Machine-learning estimates, not calculations

* ZrO2(100) [Pca21] covered by Sr3GeO(010) [Pnma]: ML-estimated r2SCAN+rVV10 work of separation (WoS) 1.47 J m-2
* interface between CoAl(110) and Al-terminated LiAlO2(101): ML-estimated r2SCAN+rVV10 (remark: this method failed a lab check: a work of adhesion's change between two substrates) interfacial cleavage energy 1.59 J m-2